Rough figures, taken from calculations and perturbed at random

sphalerite-type CdTe, As_Te-V_Cd pair | approximate HSE06 (remark: the host may rearrange around As_Te–v_Cd(-1); As_Te–v_Cd can rearrange into a lower defect) | defect-pair binding energy for As_Te(-1) + v_Cd(0) → As_Te–v_Cd(-1): 0.09 eV
monoclinic ZrO2, interstitial H beside Al in place of one Zr atom | approximate HSE06 | binding energy of the pair in charge state +1: 0.65 eV